Zn2Mo3O8 (space group P-3) was studied in ML-r2SCAN (remark: without LO-TO splitting), where its maximum zone-center phonon frequency (no LO-TO splitting) equals 782 cm-1.

Within ML-r2SCAN, Ba₆HfO₈ (space group Fm3̄m) (remark: without LO-TO splitting) is found to have a maximum zone-center phonon frequency (no LO-TO splitting) of 552 cm-1.

Within ML-r2SCANh, SnSiS₃ (space group P2₁/c) (remark: without LO-TO splitting) is found to have a maximum zone-center phonon frequency (no LO-TO splitting) of 599 cm-1.

Within ML-r2SCAN+U, Co₁₀Ge₃O₁₆ (space group R3̄m) (remark: without LO-TO splitting) is found to have a maximum zone-center phonon frequency (no LO-TO splitting) of 724 cm-1.

Sr₇Ca₂Mn₇Si₇Br₂O₃₆ (space group C2/c) was studied in ML-PBEsol+U (remark: without LO-TO splitting), where its maximum zone-center phonon frequency (no LO-TO splitting) equals 1051 cm-1.

Al(GaF₃)₂(GaF₆)₂ (space group P2₁/c) was studied in ML-r2SCAN+U+rVV10 (remark: without LO-TO splitting), where its maximum zone-center phonon frequency (no LO-TO splitting) equals 746 cm-1.

TaFe₂CoPo₁₂O₃₀ (space group Cm) was studied in ML-r2SCAN+U (remark: without LO-TO splitting), where its maximum zone-center phonon frequency (no LO-TO splitting) equals 748 cm-1.

Within ML-r2SCAN, LiZnPO₄·H₂O (space group Pna2₁) (remark: without LO-TO splitting) is found to have a maximum zone-center phonon frequency (no LO-TO splitting) of 3709 cm-1.